Machine-learning estimates for known or invented materials (not simulated directly):

compound & space group & functional & average volume per atom [Å3/atom] \\
\hline
Ir4Zn3Si & I4/mmm & ML-r2SCAN & 13.2 \\
Ba10CoSi2Rh3 & P3, #143 & ML-r2SCAN & 38.2 \\
Sr4Cu3Ni2P12Pt3 & P2/m & ML-r2SCAN & 18.3 \\
Mg3IO5F3 & Cmmm, #65 & ML-r2SCAN+rVV10 & 11.2 \\
MgPt3B2 & C2/m & ML-r2SCAN & 13.3 \\
Ti2V16Mo14Pd8C21N3 & Pm & ML-r2SCAN & 11.0 \\
In4BiPd4Pt5Au & Pm, #6 & ML-r2SCAN & 17.4 \\
Zr3Ni7Zn4 & C2/m & ML-r2SCAN & 13.7 \\